Values estimated by a neural network for real and hypothetical materials (not first-principles results):

[ML-r²SCAN] Ba₂SrIn₂ (P4/mbm): E_form = -0.44 eV atom⁻¹
[an ML model of the study of a defect (r2SCAN, against HSE06's band edges, with one trapped carrier's self-interaction removed)] Ga₄TiO₈ (C2/m), H at an interstitial site (Hᵢ) (remark: further charges may be stable): defect formation energy at mid-gap under the most favorable growth conditions = -0.46 eV
[ML-RPBE] MgNi₂Ge (Pmmn), (001) surface: E_ads(N) from RPBE = 0.37 eV
[ML-r²SCAN] MgCu₂ in contact with Ga₂AsP(001): interfacial energy σ = 0.54 J/m^2
[an ML model of the study of a defect (r2SCAN, against HSE06's band edges)] Sr₂Al₂O₅ (Ima2), Si atom occupying an Al lattice site (Si_Al) (remark: further charges may be stable): defect formation energy at mid-gap under the most favorable growth conditions = -0.04 eV
[ML-r²SCAN] AgInSnSe4 (I-4): E_form = -0.49 eV atom⁻¹
[ML-HSE06] Sr2Ga2O5 (Pbca) (remark: without LO-TO splitting): top zone-centre optical mode = 768 cm^-1
[ML-r²SCAN] Na₂Mn₂CuSiO₇ (P-1): bulk modulus B = 100 GPa
[ML-r²SCAN] Sc₈VFeAs₆Se₅ (P2₁/m): plasma frequency ωp = 1.35 eV
[ML-r2SCAN+rVV10 with HSE06 band edges] Ir(111)/monolayer GaS junction (remark: this method failed a lab check): φBn = 0.92 eV
[ML-r2SCAN with HSE06 band edges] ZrRu in contact with InGaP₂(110) (remark: this method failed a lab check): φBn = 0.71 eV
[ML-RPBE] Ba₅Ta₂O₉(O₂) (C2/c), (101) surface: E_ads(C) from RPBE = 3.54 eV
[ML-r²SCAN] FeTiRuO₆ (P-31c), (11-20) surface: surface energy σ = 1.10 J/m^2
[ML-r2SCAN+rVV10] ThO₂(111)/RbLaO₂(0001) interface (remark: this method failed a lab check): W_sep = 0.20 J/m^2
[ML-r²SCAN] Sc₂YSbO₇ (Imma): shear modulus G = 106 GPa
[ML-HSE06] MgMnF₆ (R-3): high-frequency relative permittivity = 2.42